crystal, method, remark, work of separation [J/m²]
hexagonal MoTe2 (0001)/trigonal PtSe2 (0001) junction, ML-r2SCAN+rVV10, this method failed a lab check, 0.36
GaSe (0001) [P63/mmc]/tetragonal Hf5Te4 (110) junction, ML-r2SCAN+rVV10, this method failed a lab check, 0.38